Compound	Symmetry	Method	High-frequency relative permittivity
SrZnTi2O6	P42mc	ML-r2SCANh	5.26
Co₄CrFeO₁₂Sn₂	P-1	ML-DFT-HSE06	5.09